Estimates from a network trained on simulations for materials that may not exist:

Q: What does ML-r2SCAN+rVV10 give for bilayer CaI2O4 (remark: this method failed a lab check)?
A: The work of separation is 0.45 J m-2.